Nb3MoRu intermetallic in #63, (111) surface | ML-DFT-r2SCAN | DFT-r2SCAN adsorption energy of atomic oxygen -2.5 eV